formula & symmetry & method & electron band mass [mₑ] \\
\hline
Ba2GeSe4 & R-3m & ML-r²SCAN+rVV10 & 0.5 \\
monoclinic Na1 O9 Pu3 & Pm, monoclinic & ML-r2SCAN & 3 \\
NaNiF4 & P21/c & ML-r²SCAN+U & 7 \\
monoclinic Na1 Rb2 Se4 U1 & P2/m, monoclinic & ML-r²SCAN+rVV10 & 6 \\
monoclinic Ga13 In3 S21 & Cm, monoclinic & ML-r2SCAN & 1.5 \\
monoclinic C$_{16}$H$_{12}$Cl$_{2}$OS & P2$_{1}$, monoclinic & ML-r²SCAN+rVV10 & 7 \\
monoclinic Ge1 H2 Po1 Sr4 & P2/m, monoclinic & ML-r²SCAN+rVV10 & 0.5 \\
monoclinic As2 F2 K2 O5 & C2/c, monoclinic & ML-r2SCAN & 0.7 \\